formula	symmetry	case	method	remark	(+1/0) donor level above the valence band [eV]
Hf1 La2 O5	No. 63	Hf_La defect	ML-r²SCAN with HSE06 band edges	further charges may be stable	5.04
In2 O5 P1	No. 2	F_O defect	ML-hybrid DFT (HSE06)	further charges may be stable	3.26
Ga1 In1 P2	No. 122	Ga_i defect	ML-r²SCAN+rVV10 with HSE06 band edges	further charges may be stable	1.94
Na2Se	Fm-3m	Mg on Na's site	ML-r²SCAN+rVV10 with HSE06 band edges	further charges may be stable	2.95
Ba2 Bi2 O7	No. 74	La_Ba defect	ML-hybrid DFT (HSE06)	further charges may be stable	1.43
Ba1 Ga1 H1 Sn1	No. 156	Pr_Ba defect	ML-r²SCAN with HSE06 band edges	further charges may be stable; 4f levels left out	0.79
Be1 P2 Si1	No. 122	V_Si defect	ML-r²SCAN with HSE06 band edges	further charges may be stable	0.81
Pb1 S1	No. 62	Y_Pb defect	ML-r²SCAN+rVV10 with HSE06 band edges	further charges may be stable	1.43
Fr4Sn7Hg6S19	C2/m	F on S's site	ML-hybrid DFT (HSE06)	further charges may be stable	1.51
Gd3Lu5O12	R-3	O vacancy	ML-DD-RSH-CAM	further charges may be stable	4.86
stannite Cu2CdGeTe4	-	Mg_Cu defect	ML-hybrid DFT (HSE06)	further charges may be stable	0.68
CaSn2O5	Pbam	interstitial O	ML-r²SCAN with HSE06 band edges	further charges may be stable	1.25